Values estimated by a neural network (not simulated directly).

Pnma InSbS3(001) on Pm-3m BaSnO3(100) by ML-r²SCAN+rVV10 with HSE06 band edges -> valence-band offset (InSbS3 minus BaSnO3) 0.8 eV
F-43m GaAs(110) on I-42d CuAlS2(101), fit 2 by ML-r²SCAN+rVV10 with HSE06 band edges -> valence-band offset (GaAs minus CuAlS2) 0.9 eV
Sr2TiO4(001) on BP(100) by ML-r²SCAN+rVV10 with HSE06 band edges -> valence-band offset (Sr2TiO4 minus BP) -2.9 eV
Cu2HgGeS4(110) on LaOBr(001) by ML-r²SCAN+rVV10 with HSE06 band edges -> valence-band offset (Cu2HgGeS4 minus LaOBr) 1.9 eV
cubic ZnS(100) on Cs2S(001), coincidence cell 2 by ML-r²SCAN+rVV10 with HSE06 band edges -> valence-band offset (ZnS minus Cs2S) -0.7 eV
Bi2OS2(001) on MgTiO3(10-14) by ML-r²SCAN+rVV10 with HSE06 band edges -> valence-band offset (Bi2OS2 minus MgTiO3) 2.6 eV
F-43m InP(100) on I4/mmm K2HgO2(001) by ML-r²SCAN+rVV10 with HSE06 band edges -> valence-band offset (InP minus K2HgO2) 2.1 eV
BeTe(110) on AgLaOS(001) by ML-r²SCAN+rVV10 with HSE06 band edges -> valence-band offset (BeTe minus AgLaOS) -0.7 eV
R3m GeTe(11-20) on P-31m InSiTe3(0001) by ML-r²SCAN+rVV10 with HSE06 band edges -> valence-band offset (GeTe minus InSiTe3) 0.7 eV
Ag2ZnSnS4(001) on Ca2ZnN2(001) by ML-r²SCAN+rVV10 with HSE06 band edges -> valence-band offset (Ag2ZnSnS4 minus Ca2ZnN2) -1.1 eV
Pm-3m BaSnO3(100) on Fm-3m CdO(100) by ML-r²SCAN+rVV10 with HSE06 band edges -> valence-band offset (BaSnO3 minus CdO) -0.5 eV
LuN(100) on AlN(10-10), coincidence cell 2 by ML-r²SCAN+rVV10 with HSE06 band edges -> valence-band offset (LuN minus AlN) 1.7 eV